Surrogate-model predictions

- film of cubic CuS<sub>2</sub>(100) on orthorhombic BaSiO<sub>3</sub>(001): ML-predicted r2SCAN+rVV10 (remark: this method failed a lab check: work of separation) work of separation 0.42 J/m²
- film of tetragonal FePt(001) on hexagonal Hf<sub>5</sub>Ge<sub>3</sub>(10-10): ML-predicted r2SCAN+rVV10 work of separation 4.74 J/m²
- film of cubic HoAs(100) on rhombohedral B<sub>13</sub>C<sub>2</sub>(0001): ML-predicted r2SCAN+rVV10 work of separation 2.23 J/m²
- film of tetragonal WB(001) on cubic Fe(110): ML-predicted r2SCAN+rVV10 work of separation 5.15 J/m²
- Fd-3m HfW2(100) on I4/mcm Fe2B(001): ML-predicted r2SCAN+rVV10 work of separation 5.33 J/m²
- film of cubic Mo<sub>3</sub>Ge(110) on orthorhombic V<sub>2</sub>C(010): ML-predicted r2SCAN+rVV10 work of separation 5.48 J/m²
- F-43m CuBr(110) on I-42d ZnSnAs2(110): ML-predicted r2SCAN+rVV10 work of separation 0.84 J/m²
- film of tetragonal V<sub>3</sub>S(100) on cubic CoAl(110): ML-predicted r2SCAN+rVV10 work of separation 3.46 J/m²
- film of tetragonal Cu<sub>2</sub>CdSnTe<sub>4</sub>(001) on cubic BaO(100): ML-predicted r2SCAN+rVV10 work of separation 0.4 J/m²
- film of trigonal AlPO<sub>4</sub>(0001) on trigonal MgCl<sub>2</sub>(0001): ML-predicted r2SCAN+rVV10 work of separation 0.18 J/m²
- film of hexagonal Be(0001) on hexagonal Lu(10-11): ML-predicted r2SCAN+rVV10 work of separation 3.18 J/m²
- film of trigonal Ta<sub>2</sub>C(0001) on orthorhombic InS(101): ML-predicted r2SCAN+rVV10 (remark: this method failed a lab check: work of separation) work of separation 3 J/m²
- film of cubic HoRh(100) on tetragonal CuAl<sub>2</sub>(101): ML-predicted r2SCAN+rVV10 work of separation 4.14 J/m²
- film of TiSi<sub>2</sub>(001) [Cmcm] on cubic V<sub>3</sub>Sb(100): ML-predicted r2SCAN+rVV10 work of separation 3.18 J/m²
- film of tetragonal HfSiS(001) on orthorhombic Zr<sub>3</sub>AlN(010): ML-predicted r2SCAN+rVV10 work of separation 2.38 J/m²
- film of orthorhombic Ag<sub>2</sub>SeO<sub>4</sub>(001) on trigonal Mg<sub>3</sub>Nb<sub>6</sub>O<sub>11</sub>(0001): ML-predicted r2SCAN+rVV10 work of separation 1.56 J/m²
- V(110) on YF3(010) (β-YF3 structure): ML-predicted r2SCAN+rVV10 (remark: this method failed a lab check: a work of adhesion's change between two substrates) work of separation 0.76 J/m²
- film of orthorhombic Pd<sub>2</sub>B(101) on hexagonal V<sub>2</sub>GaC(0001): ML-predicted r2SCAN+rVV10 work of separation 4.74 J/m²
- R-3c LaCuO3(10-14) on Fm-3m LaMg3(110): ML-predicted r2SCAN+rVV10 work of separation 7.14 J/m²
- I4/mmm NbPd3(001) on P4/nmm TmOI(001): ML-predicted r2SCAN+rVV10 (remark: this method failed a lab check: work of separation) work of separation 1.03 J/m²
- film of tetragonal Pt<sub>2</sub>Si(112) on hexagonal Nb<sub>2</sub>GaC(0001): ML-predicted r2SCAN+rVV10 work of separation 4.63 J/m²
- Fm-3m Ni(111) on Pm-3m Ni3Ge(111): ML-predicted r2SCAN+rVV10 work of separation 4.53 J/m²
- film of cubic PdGa(110) on rhombohedral GaF<sub>3</sub>(10-14): ML-predicted r2SCAN+rVV10 (remark: this method failed a lab check: work of separation) work of separation 0.94 J/m²
- film of hexagonal MoP(10-11) on cubic BaSe(100): ML-predicted r2SCAN+rVV10 (remark: this method failed a lab check: work of separation) work of separation 0.99 J/m²
- Ba(110) on Re-terminated ReB<sub>2</sub>(0001): ML-predicted r2SCAN+rVV10 (remark: this method has passed no lab check, and failed one on pairs that react) work of separation 2.11 J/m²
- film of cubic NbN(100) on tetragonal ZnP<sub>2</sub>(001): ML-predicted r2SCAN+rVV10 (remark: this method failed a lab check: work of separation) work of separation 1 J/m²
- I4/mmm Pt2Si(101) on P4/nmm InBi(102): ML-predicted r2SCAN+rVV10 work of separation 1.45 J/m²
- film of hexagonal Re(10-10) on cubic CuCl(110): ML-predicted r2SCAN+rVV10 (remark: this method failed a lab check: work of separation) work of separation 1.88 J/m²
- film of monoclinic MoTe<sub>2</sub>(001) on cubic LuPd(100): ML-predicted r2SCAN+rVV10 work of separation 1.94 J/m²
- Ibam Ba2ZnSb2(110) on Ibam Ba2ZnBi2(011): ML-predicted r2SCAN+rVV10 work of separation 1.07 J/m²
- film of hexagonal Sc<sub>5</sub>Si<sub>3</sub>(10-10) on rhombohedral CuRhO<sub>2</sub>(01-12): ML-predicted r2SCAN+rVV10 (remark: this method failed a lab check: work of separation) work of separation 3.55 J/m²
- I-42m V3S(100) on Fm-3m KCl(110): ML-predicted r2SCAN+rVV10 (remark: this method failed a lab check: work of separation) work of separation 0.68 J/m²